Machine-learning estimates, not calculations

Crystal & Functional & Remark & Work of separation [J/m²] \\
\hline
Ni3S2(10-11) [R32]/NaTmS2(10-14) [R-3m] junction & surrogate r2SCAN+rVV10 & this method failed a lab check: work of separation & 1.23 \\
Pb(111) on top of tungsten carbide-structured MoC(10−10) & surrogate r2SCAN+rVV10 & this method has passed no lab check, and failed one on pairs that react & 1.61 \\
Sr2TiO4(110) [I4/mmm]/SiO2(100) [P41212] junction & surrogate r2SCAN+rVV10 & - & 2.24 \\
P4/mmm TiAl(001) on C2/c Cu6Sn5(110) & surrogate r2SCAN+rVV10 & - & 3.83 \\
CoPt(001) [P4/mmm]/ZrRh3(110) [Pm-3m] junction & surrogate r2SCAN+rVV10 & - & 4.53 \\
P63/mmc V2AlC(0001) on Fm-3m K2S(111) & surrogate r2SCAN+rVV10 & this method failed a lab check: work of separation & 0.52 \\
Ni(111) on top of Ti-terminated aluminium diboride-structured TiB2(0001) & surrogate r2SCAN+rVV10 & this method has passed no lab check, and failed one on pairs that react & 5.6 \\
Nb(110) [Im-3m]/Nb3Au(111) [Pm-3n] junction & surrogate r2SCAN+rVV10 & - & 4.09 \\
Cr3C(010) [Pnma]/NbB(010) [Cmcm] junction & surrogate r2SCAN+rVV10 & - & 5.56 \\
P63/mmc Ti2GaN(10-10) on P63/mmc Co(0001) & surrogate r2SCAN+rVV10 & - & 2.54 \\
CuAu3(111) [Pm-3m]/Ta2Si(112) [I4/mcm] junction & surrogate r2SCAN+rVV10 & - & 3.82 \\
Rh(001) on top of rock salt-structured NaCl(001) & surrogate r2SCAN+rVV10 & this method failed a lab check: a work of adhesion's change between two substrates & 0.6 \\
Zr5Al3C(0001) [P63/mcm]/ScNi2(111) [Fd-3m] junction & surrogate r2SCAN+rVV10 & - & 3.97 \\
HfN(100) [Fm-3m]/PtS(101) [P42/mmc] junction & surrogate r2SCAN+rVV10 & this method failed a lab check: work of separation & 2.66 \\
P6/mmm ThNi2(0001) on F-43m AlP(111)B & surrogate r2SCAN+rVV10 & this method failed a lab check: work of separation & 3.54 \\
Fm-3m ScS(100) on Pm-3m CoAl(110) & surrogate r2SCAN+rVV10 & - & 1.85 \\